Machine-learning estimates, not calculations

P4/mmm TiAl(001) on Pm-3m KMgF3(100) / ML-predicted r²SCAN+rVV10 (remark: this method failed a lab check: work of separation) / ideal work of separation (W$_{sep}$): 1.38 J m⁻²